{"formula": "Sr₂Pd₃Zn₂", "sg": "No. 12", "xc": "ML-DFT-r2SCAN", "plasma frequency ωp [eV]": 4.3}
{"formula": "Np₃P₄", "sg": "No. 220", "xc": "ML-DFT-r2SCAN", "plasma frequency ωp [eV]": 1.1}
{"formula": "Ca₂MgBiN", "sg": "No. 123", "xc": "ML-DFT-r2SCAN", "plasma frequency ωp [eV]": 1.4}
{"formula": "Y₂NiCu₃Ge₄", "sg": "No. 115", "xc": "ML-DFT-r2SCAN", "plasma frequency ωp [eV]": 4.9}
{"formula": "Y₃Ti₂Pd₃In", "sg": "No. 10", "xc": "ML-DFT-r2SCAN", "plasma frequency ωp [eV]": 2.2}
{"formula": "V8Co3Si2As2C", "sg": "R3m", "xc": "ML-DFT-r2SCAN", "plasma frequency ωp [eV]": 1.6}
{"formula": "Sc₅Bi₅Sb₂As₃", "sg": "No. 48", "xc": "ML-DFT-r2SCAN", "plasma frequency ωp [eV]": 3.6}
{"formula": "Cu₆Ni₇GePd₂", "sg": "No. 42", "xc": "ML-DFT-r2SCAN", "plasma frequency ωp [eV]": 4.4}
{"formula": "MnRh2Zn", "sg": "Fm-3m", "xc": "ML-DFT-r2SCAN", "plasma frequency ωp [eV]": 4.0}
{"formula": "Sc₄C₂SBr", "sg": "No. 187", "xc": "ML-DFT-r2SCAN", "intraband plasma energy at the r2SCAN level [eV]": 2.6}
{"formula": "TiVGe₄", "sg": "No. 12", "xc": "ML-DFT-r2SCAN", "plasma frequency ωp [eV]": 4.5}
{"formula": "ThN₂ (thorium dinitride)", "sg": "No. 129", "xc": "ML-DFT-r2SCAN", "plasma frequency ωp [eV]": 5.1}
{"formula": "Ca₂Rh₂Sn", "sg": "No. 2", "xc": "ML-DFT-r2SCAN", "plasma frequency ωp [eV]": 2.8}
{"formula": "MnNi₆As", "sg": "No. 225", "xc": "ML-DFT-r2SCAN", "intraband plasma energy at the r2SCAN level [eV]": 3.6}
{"formula": "ScAg₃GaBi₃", "sg": "No. 156", "xc": "ML-r²SCAN+rVV10", "plasma frequency ωp [eV]": 3.3}
{"formula": "HfTi₂AlC", "sg": "No. 194", "xc": "ML-DFT-r2SCAN", "plasma frequency ωp [eV]": 3.5}